ML-r2SCAN+U gives monoclinic Mo3NiBa5O13 (P2/m, monoclinic) a lowest plasmon of 2.2 eV.

ML-r2SCAN predicts that SrRh2SeS (P21/m) has a lowest plasmon of 16.9 eV.

ML-r2SCAN gives TaP (P-6m2) a lowest plasmon of 21.8 eV.

ML-r2SCAN+rVV10 predicts that tetragonal AlLa5Te4 (I4/m, tetragonal) has a lowest plasmon of 11.6 eV.